Machine-learning estimates for real and hypothetical materials (not first-principles results).

[ML-r²SCAN+rVV10] trigonal CoLa [P3m1], (01-18) surface plane: surface energy per unit area = 0.87 J/m²